compound; theory; remark; ΔEf [eV atom⁻¹]
amorphous (SiO₂)₀.₄₉₆(Y₂O₃)₀.₂₂(Al₂O₃)₀.₁₉₉(TiO₂)₀.₀₈₅; ML-r2SCAN; a learned potential made the glass; -3.3
amorphous (Al₂O₃)₀.₃₆₂(SiO₂)₀.₅₈₂(Sc₂O₃)₀.₀₅₇; ML-r2SCAN; a learned potential made the glass; -3.1
amorphous Ge₂₄Sb₁₆Te₁₇Se₄₃; ML-r²SCAN+D3; a learned potential made the glass; -0.1
amorphous Ta₀.₇₃La₀.₂₇O₁.₁₁₅N₀.₇₄₃; ML-r2SCAN; a learned potential made the glass; -2.3
amorphous Si₀.₅₈Ta₀.₃₂La₀.₁O₁.₆₄₁N₀.₃₁₃; ML-r2SCAN; a learned potential made the glass; -2.7
amorphous Si₀.₆₉Ta₀.₃₁O₁.₀₇₇N₀.₇₁₈; ML-r2SCAN; a learned potential made the glass; -2.1
amorphous Si₀.₈₅Ta₀.₁₅O₁.₃₁₁N₀.₅₁; ML-r2SCAN; a learned potential made the glass; -2.3
amorphous As14Ge8Se51Te27; ML-r²SCAN+D3; a learned potential made the glass; 0.0
amorphous Ge₂₃Te₁₀S₆₇; ML-r²SCAN+D3; a learned potential made the glass; -0.2
amorphous Si₀.₉₅Al₀.₀₅O₁.₈₃N₀.₀₉₆; ML-r2SCAN; a learned potential made the glass; -2.8
amorphous La58Y42 oxynitride with 40% N; ML-r2SCAN; a learned potential made the glass; -2.3
amorphous As₃₄Te₄₁Se₂₅; ML-r²SCAN+D3; a learned potential made the glass; 0.1
amorphous (SiO₂)₀.₇₅₈(Al₂O₃)₀.₁₉₉(La₂O₃)₀.₀₄₃; ML-r2SCAN; a learned potential made the glass; -3.0
amorphous Si84Ta9La7 oxide; ML-r2SCAN; a learned potential made the glass; -3.0
amorphous (Al₂O₃)₀.₄₃₉(GeO₂)₀.₅₆₁; ML-r2SCAN; a learned potential made the glass; -2.7
amorphous Sb₁₆Se₆₉S₁₅; ML-r²SCAN+D3; a learned potential made the glass; 0.0
amorphous Al52La42Sb6 oxide; ML-r2SCAN; a learned potential made the glass; -3.3
amorphous Al66As34 oxide; ML-r2SCAN; a learned potential made the glass; -2.7
amorphous Si₃₃Sb₂₄S₄₃; ML-r²SCAN+D3; a learned potential made the glass; -0.3
amorphous Si₀.₆₆Y₀.₂₆Sc₀.₀₈O₁.₄₄₇N₀.₂₅₅; ML-r2SCAN; a learned potential made the glass; -2.9
amorphous (Al₂O₃)₀.₅₃₇(MgO)₀.₃₄₇(Ta₂O₅)₀.₁₁₆; ML-r2SCAN; a learned potential made the glass; -3.1
amorphous Ge₂₅Te₇₅ (at.%); ML-r²SCAN+D3; a learned potential made the glass; 0.1
amorphous As67Y30Sr3 oxide; ML-r2SCAN; a learned potential made the glass; -2.5
amorphous Si₃₄As₁₂Se₃₀S₂₄; ML-r²SCAN+D3; a learned potential made the glass; -0.4